Output of a DFT surrogate for real and hypothetical materials (not simulated directly):

With ML-r2SCAN meta-GGA, we obtain for La$_{10}$Nb$_{2}$Al$_{3}$VS$_{12}$ (Cmmm, No. 65) an intraband plasma frequency of 1.71 eV.

Calculations on Ta3Zn2Cu4Ru3N3 (P-3c1) with ML-r2SCAN meta-GGA yield an intraband plasma frequency of 3.08 eV.

With ML-r2SCAN meta-GGA, we obtain for La$_{2}$Au$_{3}$Ge (C2/m, No. 12) an intraband plasma frequency of 2.74 eV.

Calculations on Mg$_{5}$Ge$_{6}$Sc (Immm, No. 71) with ML-r2SCAN meta-GGA yield an intraband plasma frequency of 6.55 eV.

Calculations on Zr$_{4}$ZnC$_{2}$ (Cmcm, No. 63) with ML-r2SCAN meta-GGA yield an intraband plasma frequency of 3.08 eV.

With ML-r²SCAN+rVV10, we obtain for BeSn2N2 (P1) an intraband plasma frequency of 3.45 eV.

With ML-r2SCAN meta-GGA, we obtain for MnFeRh14 (P4/mmm) an intraband plasma frequency of 4.75 eV.

Calculations on In$_{5}$Pt$_{3}$ (C2/m, No. 12) with ML-r2SCAN meta-GGA yield an intraband plasma frequency of 5.08 eV.

Calculations on La$_{2}$In$_{3}$Si$_{2}$C$_{2}$ (Pbam, No. 55) with ML-r2SCAN meta-GGA yield an intraband plasma frequency of 2.99 eV.

With ML-r2SCAN meta-GGA, we obtain for Ir$_{2}$MgGa$_{8}$ (Cmmm, No. 65) an intraband plasma frequency of 4.23 eV.

With ML-r2SCAN meta-GGA, we obtain for Sr$_{4}$Gd$_{4}$ScPdAu$_{6}$ (C222, No. 21) an intraband plasma frequency of 2.76 eV.

Calculations on Y2Zn (I4/mcm) with ML-r2SCAN meta-GGA yield an intraband plasma frequency of 2.61 eV.

Calculations on NpZr$_{2}$ (R3m, No. 160) with ML-r2SCAN meta-GGA yield an intraband plasma frequency of 2.73 eV.

Calculations on Ba$_{2}$Al$_{3}$Ga$_{4}$As (P$\bar{6}$m2, No. 187) with ML-r2SCAN meta-GGA yield an intraband plasma frequency of 3.94 eV.

With ML-r2SCAN meta-GGA, we obtain for Sc$_{2}$In$_{2}$Cu$_{9}$Te$_{2}$Pd$_{9}$ (I$\bar{4}$m2, No. 119) an intraband plasma frequency of 3.55 eV.

With ML-r2SCAN meta-GGA, we obtain for Pt$_{4}$GaBi (C2/c, No. 15) an intraband plasma frequency of 3.85 eV.

Calculations on Ca$_{2}$GaFe$_{4}$Si$_{3}$Rh$_{4}$ (P$\bar{4}$m2, No. 115) with ML-r2SCAN meta-GGA yield an intraband plasma frequency of 2.40 eV.

With ML-r2SCAN meta-GGA, we obtain for La$_{2}$NiIr$_{3}$ (I4/m, No. 87) an intraband plasma frequency of 2.46 eV.

With ML-r2SCAN meta-GGA, we obtain for La$_{2}$Fe$_{3}$Sb$_{3}$PPt$_{9}$ (P4$_{2}$mc, No. 105) an intraband plasma frequency of 2.70 eV.

Calculations on BaLaPdTe$_{3}$ (Cmcm, No. 63) with ML-r²SCAN+rVV10 yield an intraband plasma frequency of 1.70 eV.

Calculations on BaCa6La (C2/m) with ML-r2SCAN meta-GGA yield an intraband plasma frequency of 1.64 eV.

With ML-r²SCAN, from the Fermi surface, we obtain for CaMn6Sn6 (P6/mmm) an average plasma frequency ω$_{p}$ of 3.23 eV.

With ML-r²SCAN+rVV10, we obtain for SrCa$_{2}$P (R$\bar{3}$m, No. 166) an intraband plasma frequency of 1.91 eV.

With ML-r²SCAN+rVV10, we obtain for Sr6TlAs (C2/m) an intraband plasma frequency of 1.62 eV.